Estimates, from a fitted model

# ML-estimated heat conductivity [W m⁻¹ K⁻¹]; ML-estimated point of fusion [K]
KRb3S2: 1.56 1000
CaBe2B3As2P3: 10.1 1600
CeNiSb: 2.36 1500
Nb2PdS6: 13.0 1400
ZnSiAs0.57P1.43: 11.9 1500
Ti0.28Sn0.72O2: 19.3 1900
Cs2GeBr6: 0.53 760
CrAs2 (Pnnm): 6.6 1300
Hf2Sm2Te7: 0.75 1600
PrFe6SBrO13: 3.43 1500
MgMnTeO6: 6.1 1500
MgGa2Si2: 7.5 930
Zn0.9Sr0.1O (Fm-3m): 4.08 1800
Hg0.8Ca0.2F2: 1.01 930
GaBe: 59 850
Nd6Al4S6O9: 3.92 1900
Ca0.78Ce2.22Te4: 0.94 1700
Cd0.05Mn0.95Te: 1.97 1300
BaZrSe3: 0.79 1700
LuTl2: 19.3 1200
TmHg8SbTe6Se6: 0.368 930
BaSi10As6: 3.67 1300
Ba2TiSe4: 0.70 1500
Sr13Ag3Ge9: 1.04 1400